Estimates, from a fitted model

For each compound: ML-estimated in-plane lattice constant [Å]; ML-estimated Debye temperature [K]; ML-estimated thermal conductivity [W/(cm K)]
GdFeSn (P63/mmc): 5.28 264 0.056
KBa4B3N6 (No. 229): 8.0 273 0.018
CaNi2As1.63P0.37 (I4/mmm): 4.08 341 0.31
Mn0.63Fe0.37Ru2Sn (No. 225): 7.0 352 0.15
RbNaF3 (I4/mcm): 6.19 251 0.016
DyB2Co2N (No. 139): 3.72 502 0.22
Bi5Dy9O5 (No. 85): 5.86 201 0.021
Sr5.35Ca1.65Mg6O18 (No. 165): 6.7 500 0.020
Se4Cd9 (No. 215): 9.2 164 0.009
W3CoMnO8 (No. 186): 5.76 393 0.048
Cd3SbN (No. 140): 5.75 201 0.019
Al4PdTb2Ge2 (No. 139): 4.22 306 0.17
Co1.51V1.49O4 (Fd-3m): 7.5 482 0.048
Ho10.71RuAl2.29 (P63/mmc): 9.2 210 0.009
K2Sb7Pt12 (No. 174): 9.9 185 0.09
Mn2.89Ni0.11In (No. 215): 6.15 307 0.046
huntite-type Al3EuB4O12: 9.0 692 0.08
GaDy3N (No. 221): 4.69 323 0.18
BaZn1.8Cd0.2N2 (No. 164): 4.33 362 0.028
Be0.9Mg0.1O (No. 186): 3.49 1111 0.42
AgGe2As3 (F-43m): 6.5 251 0.024
CuFeErSrO5 (No. 99): 3.84 411 0.043
YMgCuBi2 (P-3m1): 4.59 209 0.022
Ru2YbSi2 (No. 139): 4.11 313 0.17
MnSrH4O4 (No. 142): 8.1 398 0.018
AuNi3Ga6 (No. 166): 4.56 320 0.46
MnZrGe (No. 129): 5.44 413 0.060
Zn0.95Hg0.05Co3N (Pm-3m): 3.74 423 0.13
Ni3In4 (R-3m): 4.59 290 0.57
AgYGe (No. 189): 7.1 334 0.024
CeCsTeSe (No. 166): 4.64 158 0.009
Nd3SiSe2N3 (No. 148): 8.0 299 0.025